Rough figures, taken from calculations and perturbed at random

- aluminum nitride, B-for-Al substitution neighboring a Be-for-Al substitution: approximate DFT-HSE06 ε(0/−) − E$_{v}$ 1.61 eV
- m-zirconia, Cl-for-O substitution neighboring a Mg-for-Zr substitution: approximate DFT-HSE06 (remark: the host may rearrange around Cl_O(+3)) binding energy (positive means attraction) for Cl$_{O}^{3+}$ + Mg$_{Zr}^{0}$ -> (Cl$_{O}$-Mg$_{Zr}$)$^{3+}$ 1.55 eV
- α-Al2O3 (space group R-3c), C on Al's site next to a vacancy of Al: approximate DFT-HSE06 (remark: v_Al can rearrange into a lower defect) binding energy (positive means attraction) for C$_{Al}^{+}$ + Va$_{Al}^{0}$ -> (C$_{Al}$-Va$_{Al}$)$^{+}$ 2.21 eV
- ordered Hf$_{0.5}$Zr$_{0.5}$O$_{2}$ (space group #7), Y-for-Hf substitution, an ordered alloy: approximate DFT-HSE06 ε(0/−) − E$_{v}$ 0.6 eV